Within ML-DFT (r2SCAN), Ba2CuSi (Amm2) is found to have a Debye sound velocity vD of 1.73 km s⁻¹.

Within ML-r²SCAN+rVV10, SSe2 (P63/mmc, #194) is found to have a bulk modulus −V(∂P/∂V) of 20 GPa.

Within ML-DFT (r2SCAN), Pd8Si2Sb (C2/m, #12) is found to have an imaginary part of the interband dielectric function at 1 eV of 25.9.

Within ML-r²SCAN+rVV10 with HSE06 band edges, BaZnF4(010) (Cmc21) with an Ag(111) (Fm-3m) overlayer (remark: this method failed a lab check) is found to have a Schottky barrier to the valence band of 5.35 eV.

Within ML-r²SCAN+rVV10, CaLa3Al2 intermetallic (Pca21, #29) is found to have an avg. Im ε_inter for λ from 800 to 2500 nm of 39.6.

TlSr2SbO6 (P1, #1) was studied in ML-hybrid DFT (HSE06), where its predicted smallest valence-to-conduction band separation at the same k-point equals 2.41 eV.

Ti2TeGa2 (P4/mbm, #127) was studied in ML-DFT (r2SCAN), where its cell volume per atom equals 18.2 Å³/atom.

the barium aluminum germanide BaAl2Ge (Pnma, #62) was studied in ML-DFT (r2SCAN), where its root-mean-square Fermi velocity equals 4.10 ×10⁵ m/s.

Sc3Se2S (P-3m1, #164) was studied in ML-r²SCAN+rVV10 (remark: probably metallic, and in good metals electrons carry most of the heat), where its minimal lattice thermal conductivity (k_min) equals 0.93 W m⁻¹ K⁻¹.

Sc6Zn3Sn3Pd4Pt2 (R-3m) was studied in ML-DFT (r2SCAN), where its single-crystal elastic constant C13 equals 82 GPa.

Within ML-hybrid DFT (HSE06), Rb2ZnGeO4 (Pca21, #29) is found to have a predicted smallest valence-to-conduction band separation at the same k-point of 4.70 eV.

P-3m1 Ag2F(10-10) on Fm-3m MgO(100) was studied in ML-r²SCAN+rVV10 with HSE06 band edges (remark: this method failed a lab check), where its Schottky barrier to the valence band equals 2.10 eV.

Within ML-DFT (r2SCAN), the lithium barium protactinium oxide Li2BaPa2O7 (I4/mmm, #139) is found to have a hole effective mass along the c axis of 2.70 m_0.

Ca10ThCo3Sn3P2O26 (P31c, #159) was studied in ML-DFT (r2SCAN), where its atomisation energy per atom equals 5.64 eV/atom.

Within ML-DFT (r2SCAN), Pt3AuO6 (Cmmm) is found to have a reflectance at the dip of 32.8 %.

Within ML-DFT (r2SCAN), Au2O2S (P-3m1) is found to have a maximum polar LO phonon wavenumber of 650 cm^-1.

Within ML-r²SCAN shifted to the HSE06 gap, CsIrTeO6 (Imma, #74) is found to have a Δn (long-wavelength limit) of 0.64.

Within ML-DFT (r2SCAN), ordered La6Mg11.5Cd11.5Te (R-3m, #166) is found to have a ratio of absorption cross-section to particle volume for a small sphere suspended in water at wavelengths of 400 to 700 nm of 18.4 μm²/μm³.

ZrRh4Zn2Al intermetallic (P4/mmm, #123) was studied in ML-DFT (r2SCAN), where its imaginary part of the interband dielectric function at 1.5 eV equals 23.5.

Within ML-r²SCAN+U, CdFe4V2O12 (R3m) is found to have a magnetic transition temperature from mean-field theory (MFT) of 593 K.

the hafnium bromide HfBr4 (P42/m, #84) was studied in ML-DFT (r2SCAN), where its bulk-to-shear modulus ratio equals 1.56.

CsLiF2 (I4/mcm) was studied in ML-r²SCAN shifted to the HSE06 gap, where its absorption threshold for vertical transitions at α = 10 μm⁻¹ equals 9.17 eV.

Within ML-DFT (r2SCAN), SrCaZn2 (Amm2) is found to have an imaginary part of the interband dielectric function at 0.75 eV of 39.2.

Within ML-DFT (r2SCAN), NiMgZr2 (P4mm) is found to have a hyperbolic bandwidth of 0.000 eV.